ML-DFT-r2SCAN gives LiAc4AuO8 (P1) an average phonon wavenumber of 269 cm^-1.
ML-r2SCAN + SOC gives Ge3La5N9 (Aea2, orthorhombic) a conduction-electron spin splitting of 0.2 meV.
ML-DFT-r2SCAN predicts that ZrNbZn6Pd5Ru (I4/mmm) has an rms band velocity at the Fermi level of 4.44 ×10⁵ m/s.
ML-DFT-r2SCAN gives LaMg2Pt (Cmcm) an average sound velocity of 2.29 km/s.
ML-r2SCAN + SOC predicts that C8H8N4O2 (P-1, triclinic) has a conduction-electron spin splitting of 0.0 meV.
ML-r2SCAN+rVV10 gives TiH11C13SeO9 (P-42m, tetragonal) a hole eff. mass (ab plane) of 13.4 m₀.
ML-r2SCAN+rVV10 shifted to the HSE06 gap predicts that As4Cl2O5 (P21/c, monoclinic) has a photon energy hν at the 10 per micron onset of direct absorption of 4.85 eV.
ML-DFT-r2SCAN gives Ag3AlLa2 (Fmmm, orthorhombic) a light transmittance τ_v of a 10 nm layer of 39.6 %.
ML-r2SCAN+rVV10 gives Br3SiTe6 (R-3c, rhombohedral) a Debye temperature Θ_D based on the mean phonon frequency ⟨ω⟩ of 228 K.
ML-DFT-r2SCAN gives Ag10CaGeLu2P7 (Cm, monoclinic) an elastic constant C11 of 130 GPa.
ML-r2SCAN+rVV10 and r2SCAN gives AsSi2 (I-43m, cubic) an electron polaron effective mass of 0.310 m₀.
ML-r2SCAN shifted to the HSE06 gap predicts that B4GdO12Sc3 (R32, rhombohedral) has a 589 nm birefringence of 0.061.
ML-DFT-r2SCAN predicts that CuSb6Te (Pm-3, cubic) has an interband part of Im ε(ω) at a photon energy of 0.75 eV of 80.
ML-DFT-r2SCAN gives LuRu2Si2 (I4/mmm, tetragonal) an elastic constant C33 of 261 GPa.
ML-r2SCAN+rVV10 shifted to the HSE06 gap predicts that C9H7BrNb2O4 (P21, monoclinic) has a predicted absorption onset energy minus bandgap of 0.035 eV.
ML-r2SCAN+U gives Ba3CuLuO12Ru2Ti (R3m, rhombohedral) a width of the largest phonon bandgap of 30 cm^-1.